## orthorhombic PbZrO3(100) with an orthorhombic SrBi2Ta2O9(100) overlayer
ML-r2SCAN+rVV10 with HSE06 band edges results
valence offset (film less substrate): -1.92 eV

## tetragonal ZnSiAs2(100) with an orthorhombic Ag2O3(010) overlayer
ML-r2SCAN+rVV10 with HSE06 band edges results
valence offset (film less substrate): -1.20 eV

## orthorhombic Sb2Se3(100) with a cubic Rb2O(110) overlayer, fit 2
ML-r2SCAN+rVV10 with HSE06 band edges results
valence offset (film less substrate): 0.50 eV

## cubic C(100) with an orthorhombic RuSb2(010) overlayer
ML-r2SCAN+rVV10 with HSE06 band edges results
valence offset (film less substrate): 0.56 eV

## SiO2(101) [P41212] with a cubic Ar(111) overlayer
ML-r2SCAN+rVV10 with HSE06 band edges results
valence offset (film less substrate): -0.80 eV

## chalcopyrite CuAlTe2(001) with a tetragonal AlInAs2(001) [zincblende (100)] overlayer
ML-r2SCAN+rVV10 with HSE06 band edges results
valence offset (film less substrate): 0.31 eV

## monoclinic SrGeO3(10-1) with a hexagonal BN(0001) overlayer
ML-r2SCAN+rVV10 with HSE06 band edges results
valence offset (film less substrate): 1.81 eV

## P63/mmc Na3Sb(10-10) on P4/nmm Ba2OTe(001)
ML-r2SCAN+rVV10 with HSE06 band edges results
valence offset (film less substrate): 1.30 eV

## tetragonal Bi2OS2(001) with a tetragonal BaS3(001) overlayer
ML-r2SCAN+rVV10 with HSE06 band edges results
valence offset (film less substrate): -1.00 eV

## Fm-3m Xe(110) on P42/mnm MgF2(100)
ML-r2SCAN+rVV10 with HSE06 band edges results
valence offset (film less substrate): 3.59 eV

## P42/mnm SnO2(100) on Fm-3m CsF(100)
ML-r2SCAN+rVV10 with HSE06 band edges results
valence offset (film less substrate): -1.38 eV

## orthorhombic Zn2SnO4(100) [spinel (110)] with a B1 NaI(100) overlayer
ML-r2SCAN+rVV10 with HSE06 band edges results
valence offset (film less substrate): 1.02 eV

## rhombohedral YOF(0001) with a monoclinic AlGa3N4(010) [wurtzite (11-20)] overlayer
ML-r2SCAN+rVV10 with HSE06 band edges results
valence offset (film less substrate): 1.82 eV

## Pa-3 SrN2O6(110) on P2/c MgWO4(010)
ML-r2SCAN+rVV10 with HSE06 band edges results
valence offset (film less substrate): -1.07 eV

## cubic PbTe(100) with a hexagonal WSe2(0001) overlayer
ML-r2SCAN+rVV10 with HSE06 band edges results
valence offset (film less substrate): -0.36 eV

## monoclinic Y2MoO6(100) with an orthorhombic BaI2(100) overlayer
ML-r2SCAN+rVV10 with HSE06 band edges results
valence offset (film less substrate): 0.98 eV